Machine-learning estimates, not calculations

Compound & Symmetry & System & Functional & Remark & Result \\
\hline
4H-SiC & P63mc & interstitial H next to interstitial Na & ML-predicted DFT-HSE06 & shallow levels aren't counted & (2+/0) defect level below the bottom of the conduction band 1.86 eV \\
CaF2 & Fm-3m & Ge on Ca's site next to S on F's site & ML-estimated DFT-HSE06 & shallow levels aren't counted & (5+/3+) defect level below the bottom of the conduction band 7.75 eV \\
bixbyite In2O3 & #206 & complex formed by a tellurium dopant on an oxygen site and vanadium at an interstitial site & ML-DFT-HSE06 & shallow levels aren't counted & (5+/3+) defect level below the bottom of the conduction band 1.99 eV \\
beta-Si3N4 & P63/m & O on N's site next to interstitial Na & ML-estimated DFT-HSE06 & shallow levels aren't counted & (0/2−) defect level below the bottom of the conduction band 1.34 eV \\
sapphire (Al2O3) & - & complex formed by an yttrium dopant on an aluminum site and nitrogen at an interstitial site & ML-predicted DFT-HSE06 & shallow levels aren't counted & (3+/2+) defect level below the bottom of the conduction band 7.75 eV \\
OZn & - & complex formed by a beryllium dopant on a zinc site and copper at an interstitial site & ML-DFT-HSE06 & shallow levels aren't counted & (2+/+) defect level below the bottom of the conduction band 1.48 eV \\
ZrSiO4 & I41/amd & P on Zr's site next to interstitial vanadium (V, which isn't a vacancy) & estimated DFT-HSE06 & shallow levels aren't counted & (−/2−) defect level below the bottom of the conduction band 1.21 eV \\
AlN & - & complex formed by an arsenic dopant on a nitrogen site and a silicon dopant on an aluminum site & ML-DFT-HSE06 & shallow levels aren't counted & (+/−) defect level below the bottom of the conduction band 0.53 eV \\
zinc-blende GaAs & F-43m & vacancy of Ga next to interstitial F & ML-DFT-HSE06 & shallow levels aren't counted & (0/−) defect level below the bottom of the conduction band 0.81 eV \\
wurtzite BeO & - & complex formed by a tungsten dopant on a beryllium site and chromium at an interstitial site & ML-predicted DFT-HSE06 & shallow levels aren't counted & (4+/3+) defect level below the bottom of the conduction band 7.05 eV \\